crystal  symmetry  system  functional  remark  result
CaTaCoRu  F4̄3m, no. 216  -  ML-r2SCAN  -  bulk elastic modulus 130 GPa
TiSnO₄  Cm, no. 8  Liᵢ  ML-DD-RSH-CAM  further charges may be stable  (+/0) donor level above the valence band 3.95 eV